rubidium magnesium bismuth antimonide (Rb2Mg2BiSb) in P-1 was studied in ML-r2SCAN+rVV10, quasi-harmonic to first order, where its mean linear thermal expansion at 300 K by r2SCAN equals 21.8 10⁻⁶/K.